Machine-learning estimates, not calculations

ML-predicted hybrid DFT (HSE06) run on ferroelectric orthorhombic HfO2, lutetium replacing hafnium neighboring titanium replacing hafnium (Lu_Hf–Ti_Hf) finished: E_b (energy released on pairing) for Lu_Hf (q = -1) + Ti_Hf (q = -1) ⇌ (Lu_Hf–Ti_Hf) (q = -2) = -0.11 eV
surrogate hybrid DFT (HSE06) run on zircon (ZrSiO4), tellurium replacing oxygen neighboring a vacant silicon site (Te_O–Va_Si) finished: E_b (energy released on pairing) for Te_O (q = 0) + Va_Si (q = -2) ⇌ (Te_O–Va_Si) (q = -2) = 5.04 eV
ML-hybrid DFT (HSE06) run on 4H-SiC, manganese replacing silicon neighboring interstitial oxygen (Mn_Si–O_i) finished: E_b (energy released on pairing) for Mn_Si (q = +1) + O_i (q = 0) ⇌ (Mn_Si–O_i) (q = +1) = 1.1 eV
estimated hybrid DFT (HSE06) run on rutile SnO2 in P42/mnm, Sb on Sn's site next to Sc on Sn's site finished: E_b (energy released on pairing) for neutral defects = 2.62 eV
estimated hybrid DFT (HSE06) run on ZB InP, interstitial manganese neighboring interstitial vanadium finished: E_b (energy released on pairing) for Fermi energy at mid-gap = 0.37 eV
estimated hybrid DFT (HSE06) run on β-Ga2O3, lutetium replacing gallium neighboring phosphorus replacing oxygen (Lu_Ga–P_O) finished: E_b (energy released on pairing) for Lu_Ga (q = 0) + P_O (q = +5) ⇌ (Lu_Ga–P_O) (q = +5) = -0.06 eV
estimated hybrid DFT (HSE06) run on wurtzite AlN, gallium replacing aluminum neighboring tellurium replacing nitrogen (Ga_Al–Te_N) finished: E_b (energy released on pairing) for neutral defects = 0.43 eV
ML-hybrid DFT (HSE06) run on α-quartz SiO2, silver replacing silicon neighboring arsenic replacing oxygen (Ag_Si–As_O) finished: E_b (energy released on pairing) for Ag_Si (q = +1) + As_O (q = +2) ⇌ (Ag_Si–As_O) (q = +3) = 7.56 eV
ML-predicted hybrid DFT (HSE06) run on ordered Hf0.5Zr0.5O2 in Pc, no. 7, sodium replacing zirconium neighboring tantalum replacing hafnium (Na_Zr–Ta_Hf), ordered alloy finished: E_b (energy released on pairing) for Fermi energy at the conduction band edge = -1.09 eV
ML-hybrid DFT (HSE06) run on theta-Al2O3 in C2/m, no. 12, indium replacing aluminum neighboring nitrogen replacing oxygen (In_Al–N_O) finished: E_b (energy released on pairing) for In_Al (q = 0) + N_O (q = +3) ⇌ (In_Al–N_O) (q = +3) = -0.12 eV
ML-hybrid DFT (HSE06) run on argutite (GeO2), antimony replacing germanium neighboring interstitial cobalt (Sb_Ge–Co_i) finished: E_b (energy released on pairing) for Sb_Ge (q = +1) + Co_i (q = +3) ⇌ (Sb_Ge–Co_i) (q = +4) = -1.3 eV
surrogate hybrid DFT (HSE06) run on wurtzite GaN in P63mc, no. 186, germanium replacing gallium neighboring interstitial lithium (Ge_Ga–Li_i) finished: E_b (energy released on pairing) for Fermi energy at the valence band edge = -0.48 eV
ML-hybrid DFT (HSE06) run on CuAu-I ordered In0.5Ga0.5As in P-4m2, no. 115, scandium replacing indium neighboring interstitial fluorine (Sc_In–F_i), ordered alloy finished: E_b (energy released on pairing) for Sc_In (q = 0) + F_i (q = +1) ⇌ (Sc_In–F_i) (q = +1) = 0.33 eV
ML-estimated hybrid DFT (HSE06) run on hexagonal La2O3 in P-3m1, C on O's site next to Ga on O's site finished: E_b (energy released on pairing) for C_O (q = +6) + Ga_O (q = +2) ⇌ (C_O–Ga_O) (q = +8) = -0.62 eV
ML-estimated hybrid DFT (HSE06) run on zinc-blende Si0.5Ge0.5, beryllium replacing silicon neighboring interstitial chromium (Be_Si–Cr_i), ordered alloy finished: E_b (energy released on pairing) for Be_Si (q = -2) + Cr_i (q = +1) ⇌ (Be_Si–Cr_i) (q = -1) = 1 eV
ML-hybrid DFT (HSE06) run on m-ZrO2, carbon replacing zirconium neighboring indium replacing zirconium (C_Zr–In_Zr) finished: E_b (energy released on pairing) for neutral defects = 0.91 eV